Surrogate-model predictions

At the ML-r2SCAN+rVV10 level, hexagonal TiSe(101̄0) grown on rhombohedral PtTe(0001) shows a work of interfacial separation of 0.49 J/m2.
At the ML-r2SCAN+rVV10 level, Pm-3m Ti3AlC(110) on P63/mmc Ru2B3(10-10) shows a work of interfacial separation of 5.58 J/m2.
At the ML-r2SCAN+rVV10 level, tetragonal Ta₂B(211) grown on tetragonal MnAl(001) shows a work of interfacial separation of 4.5 J/m2.
According to ML-r2SCAN+rVV10, Pm-3m LuMg(100) on Cmcm HfGe2(001) has a work of interfacial separation of 2.8 J/m2.